Surrogate-model predictions

Pt(100) on YScO3(001) / surrogate r²SCAN+rVV10 (remark: this method failed a lab check: work of separation) / ideal work of separation: 1.98 J m-2